Properties predicted by machine learning for real and hypothetical materials (not simulated directly):

| Crystal | Symmetry | Method | Electron density-of-states effective mass [m_0] |
|---|---|---|---|
| MgHg2PBr3 | Pm | ML-r2SCAN+rVV10 | 0.26 |
| CaSi4O9 | P-6c2, hexagonal | ML-DFT (r2SCAN) | 0.6 |